Estimates, from a fitted model

For each compound: ML-estimated elastic modulus E [GPa]; ML-estimated characteristic Debye temperature [K]
Fm$\bar{3}$m CTa$_{0.68}$Zr$_{0.32}$, 490 627
Ti$_{0.93}$In$_{0.07}$, 120 385
NaLiCO2, 54 443
Al$_{12}$Ni, 110 469
Ho$_2$Lu$_2$C$_3$, 130 301
C2221 La0.9Ho2.1NbO7, 190 430
Fd-3m KGe2O4, 120 434
Bi$_2$RhZr$_6$, 140 260